Predictions of a model fitted to DFT for real and hypothetical materials.

Within ML-r2SCAN+rVV10 with HSE06 band edges, the Ni(100)–monolayer HfS₂ interface (remark: this method failed a lab check) is found to have an n-type Schottky barrier of 0.4 eV.

the Ir(111)–monolayer BiOBr interface was studied in ML-r2SCAN+rVV10 with HSE06 band edges (remark: this method failed a lab check), where its n-type Schottky barrier equals 0.0 eV.

monolayer MoSSe (Se side down) on Sn(100) was studied in ML-r2SCAN+rVV10 with HSE06 band edges (remark: this method failed a lab check), where its n-type Schottky barrier equals 0.8 eV.

Within ML-r2SCAN+rVV10 with HSE06 band edges, the Pd(110)–monolayer InSe interface (remark: this method failed a lab check) is found to have an n-type Schottky barrier of 0.7 eV.

the Ag(111)–monolayer WS₂ interface was studied in ML-r2SCAN+rVV10 with HSE06 band edges (remark: this method failed a lab check), where its n-type Schottky barrier equals 0.4 eV.

Within ML-r2SCAN+rVV10 with HSE06 band edges, the ZrSiTe–monolayer MoS₂ interface (remark: this method failed a lab check) is found to have an n-type Schottky barrier of 0.8 eV.

Within ML-r2SCAN+rVV10 with HSE06 band edges, the AuIn₂(111)–monolayer GaS interface (remark: this method failed a lab check) is found to have an n-type Schottky barrier of 0.6 eV.

Within ML-r2SCAN+rVV10 with HSE06 band edges, the Sb(01-12)–monolayer Bi₂Te₃ interface (remark: this method failed a lab check) is found to have an n-type Schottky barrier of -0.6 eV.

Within ML-r2SCAN+rVV10 with HSE06 band edges, the Sn(100)–monolayer Bi₂Te₃ interface (remark: this method failed a lab check) is found to have an n-type Schottky barrier of -0.6 eV.

Within ML-r2SCAN+rVV10 with HSE06 band edges, the NiAl(110)–monolayer WS₂ interface (remark: this method failed a lab check) is found to have an n-type Schottky barrier of 0.7 eV.

monolayer MoTe2 on In(001) was studied in ML-r2SCAN+rVV10 with HSE06 band edges (remark: this method failed a lab check), where its n-type Schottky barrier equals 0.5 eV.

the Au(100)–monolayer PtS₂ interface was studied in ML-r2SCAN+rVV10 with HSE06 band edges (remark: this method failed a lab check), where its n-type Schottky barrier equals 0.9 eV.

Within ML-r2SCAN+rVV10 with HSE06 band edges, the Ir(111)–monolayer MoSi₂N₄ interface (remark: this method failed a lab check) is found to have an n-type Schottky barrier of 1.2 eV.

the Co(0001)–monolayer GeSe interface was studied in ML-r2SCAN+rVV10 with HSE06 band edges (remark: this method failed a lab check), where its n-type Schottky barrier equals 1.0 eV.

the Mo(111)–monolayer α-In₂Se₃ (octahedral In down) interface was studied in ML-r2SCAN+rVV10 with HSE06 band edges (remark: this method failed a lab check), where its n-type Schottky barrier equals -0.1 eV.

monolayer MoTe2 on PdBi2 was studied in ML-r2SCAN+rVV10 with HSE06 band edges (remark: this method failed a lab check), where its n-type Schottky barrier equals 0.4 eV.